Surrogate-model predictions for real and hypothetical materials (not calculations):

[ML-r2SCAN meta-GGA] Ni3Sc [Pm-3m]: bulk modulus = 161 GPa
[ML-r2SCAN meta-GGA] digallium trisulfide [P321], for T = 300 K: isotopically pure lattice thermal conductivity = 6.1 W/(m K)
[ML-HSE06 with spin–orbit coupling] interface of Ge0.8125Si0.1875 with Ge0.1875Si0.8125 grown on Si0.75Ge0.25(001) (remark: this method failed a lab check): electron barrier from the first layer into the second = -0.31 eV
[ML-r²SCAN+rVV10 with HSE06 band edges] monolayer WS2 on VS2 (remark: this method failed a lab check): electron barrier = 1.66 eV